Estimated by a model fitted to DFT

hexagonal La2O3 in P-3m1, complex of the Sn-on-La substitution and substitutional P on the O site at nearest-neighbour separation by estimated HSE06 → equilibrium binding energy at mid-gap 1.56 eV
4H-SiC, nearest-neighbor pair of Sb on the Si site and substitutional Cl on the C sublattice by ML-HSE06 → binding energy for Cl_C(+1) + Sb_Si(+1) → Cl_C–Sb_Si(+2) 0.39 eV
ZB GaAs, Mo substituting for Ga directly beside substitutional Zn on the Ga site by estimated HSE06 → charge-conserving binding energy for Mo_Ga(+2) + Zn_Ga(-1) → Mo_Ga–Zn_Ga(+1) 0.55 eV
2H-MoS2, nearest-neighbor pair of a V_Mo vacancy and an Ag atom occupying a Mo site by ML-estimated HSE06 → binding energy (attraction positive) for Ag_Mo(-1) + v_Mo(-2) → Ag_Mo–v_Mo(-3) 1.01 eV
HfO2 in Pca21, complex of an extra Na atom between lattice sites and an interstitial N atom at nearest-neighbour separation by ML-HSE06 → binding energy of the neutral pair 3.52 eV
wurtzite AlN, single Ca atom replacing Al directly beside the N interstitial by ML-predicted HSE06 → binding energy of the neutral pair 2.25 eV
zinc-blende InP in F-43m, complex of a F interstitial and interstitial H by ML-HSE06 → pair binding energy for a Fermi level at the conduction band's bottom 0.87 eV
BN in F-43m, interstitial Li in the first coordination shell of Al at a site normally held by B by ML-HSE06 → fixed-charge binding energy (q = -1) 1.02 eV
magnesium oxide, pair made of beryllium incorporated on the magnesium sublattice and a vanadium interstitial by ML-hybrid DFT (HSE06) → complex binding energy for Be(Mg)[0] + vanadium(i)[+3] ⇌ (Be(Mg)-vanadium(i))[+3] (> 0 is attractive) 1.27 eV
InGaZnO4 in P2/m, B_In-Sn_In complex, an ordered alloy by ML-predicted HSE06 → energy lowering upon pairing, B_In(0) + Sn_In(+1) → B_In–Sn_In(+1) 0.06 eV
monoclinic ZrO2 in P21/c, yttrium replacing a zirconium atom paired with interstitial cobalt by ML-HSE06 → pair binding energy (Y_Zr(-1) + Co_i(-1) → Y_Zr–Co_i(-2)) 0.08 eV
zinc-blende AlAs, fluorine replacing an arsenic atom paired with nitrogen substituting for arsenic by surrogate HSE06 → binding energy associated with F_As(+1) + N_As(0) → F_As–N_As(+1) 0.37 eV
β-Ga2O3, As on O's site next to Ti on Ga's site by ML-HSE06 → binding energy (Fermi level at mid-gap) -0.24 eV
rhombohedral LaAlO3 in R-3c, complex of a single Mn interstitial and the O vacancy at nearest-neighbour separation by ML-HSE06 → association energy for v_O(0) + Mn_i(0) → v_O–Mn_i(0) 1.01 eV
2H-WSe2 in P63/mmc, F_Se-La_W complex by estimated HSE06 → binding energy (positive if they attract) (F_Se(+1) + La_W(-1) → F_Se–La_W(0)) 1.76 eV
α-quartz SiO2, complex of tellurium in place of one oxygen atom and interstitial copper by estimated HSE06 → equilibrium binding energy at the valence band's top -1.7 eV
zinc-blende CdTe in F-43m, Br_Te-Ca_Cd pair by ML-predicted HSE06 → complex binding energy with E_F at the valence band's top 0.28 eV
α-Al2O3, interstitial Cu in the first coordination shell of Zr at a site normally held by Al by surrogate HSE06 → charge-conserving binding energy for Zr_Al(0) + Cu_i(+1) → Zr_Al–Cu_i(+1) 0.65 eV
silicon, tin atom occupying a silicon site beside gold in place of one silicon atom by estimated HSE06 → fixed-charge binding energy for Au_Si(+1) + Sn_Si(0) → Au_Si–Sn_Si(+1) 0.29 eV
diamond-cubic Ge in Fd-3m, one Cu atom in an interstitial position in the first coordination shell of the C_i defect by surrogate HSE06 → binding energy for C_i(-1) + Cu_i(+1) → C_i–Cu_i(0) 0.99 eV
Hf0.5Zr0.5O2 in hafnia's polar orthorhombic form, with Hf and Zr in alternate (001) planes, Ga_Zr-Lu_Hf complex by surrogate HSE06 → binding energy associated with Ga_Zr(+1) + Lu_Hf(+1) → Ga_Zr–Lu_Hf(+2) 0.91 eV
cubic Sc2O3, nearest-neighbor pair of F in place of one O atom and substitutional Cl on the O sublattice by ML-HSE06 → binding energy (positive if they attract) (Cl_O(+3) + F_O(+1) → Cl_O–F_O(+4)) -0.58 eV
SiGe, ordered as zinc blende (the real alloy is random), Zn_Ge substitution beside a P atom occupying a Si site by ML-predicted HSE06 → reaction energy gain for P_Si(+1) + Zn_Ge(-2) → P_Si–Zn_Ge(-1) 1.04 eV
bixbyite In2O3, substitutional Ti on the In site with an interstitial Cu atom as its nearest neighbour by ML-predicted HSE06 → pair binding energy (Ti_In(+1) + Cu_i(+1) → Ti_In–Cu_i(+2)) -0.08 eV
zinc-blende ZnS in F-43m, Y_Zn substitution beside substitutional titanium on the zinc sublattice by ML-predicted HSE06 → binding energy of the complex formed via Ti_Zn(+2) + Y_Zn(+1) → Ti_Zn–Y_Zn(+3) -0.66 eV
anatase TiO2, Se on O's site next to Si on Ti's site by ML-estimated HSE06 → binding energy (Fermi level at the host's own trapped hole's level) 0.93 eV
rutile SnO2 in P42/mnm, Cu_i interstitial beside nitrogen substituting for oxygen by surrogate HSE06 → binding energy of the +2 complex 0.41 eV
cubic CaF2, C on F's site next to Ge on Ca's site by estimated HSE06 → binding energy associated with C_F(+5) + Ge_Ca(+2) → C_F–Ge_Ca(+7) -1.62 eV
cuprite (Cu₂O), vanadium interstitial defect complexed with a H interstitial defect by ML-estimated HSE06 → E_b (energy released on pairing) for Hᵢ (q = -1) + vanadiumᵢ (q = +1) -> (Hᵢ–vanadiumᵢ) (q = 0) 1.42 eV
cubic Y2O3 in Ia-3, nearest-neighbour configuration of Mo substituting for Y and Al substituting for Y by surrogate HSE06 → binding energy of the neutral pair 0.32 eV
hexagonal GaN, Ge_Ga substitutional defect next to one Ag atom in place of a host Ga atom by ML-estimated HSE06 → binding energy at E_F = the conduction band's bottom 0.98 eV
tetragonal SrTiO3 in I4/mcm, extra, interstitial Cu atom beside Ga in place of one Sr atom by ML-HSE06 → neutral complex dissociation energy 0.81 eV